Learned estimates of DFT results for known or invented materials:

crystal, symmetry, system, functional, remark, depth of the defect's deepest level from the nearer band edge [eV]
SrRuO3, Cm, interstitial N, "ML-r2SCAN+rVV10, against HSE06's band edges", -, 0.59
monoclinic Al4Sb2Te2Se, #8, Fe_Al defect, "ML-r2SCAN+rVV10, against HSE06's band edges", -, 0.72
monoclinic Ag2CdSiSe3S, #8, As_S defect, "ML-r2SCAN+rVV10, against HSE06's band edges", -, 0.60
monoclinic thulium sesquisulfide, #11, P_S defect, "ML-r2SCAN, against HSE06's band edges", 4f levels left out, 0.86
orthorhombic PrTeCl, #59, H_i defect, "ML-r2SCAN+rVV10, against HSE06's band edges", 4f levels left out, 0.67
BiAsO3, P21/c, Mn on As's site, "ML-r2SCAN+rVV10, against HSE06's band edges", -, 1.63
PbSiO3, Pbam, Ca on Si's site, "ML-r2SCAN, against HSE06's band edges", -, 1.26
HfP2O7, Pa-3, O vacancy, "ML-r2SCAN, against HSE06's band edges", -, 3.05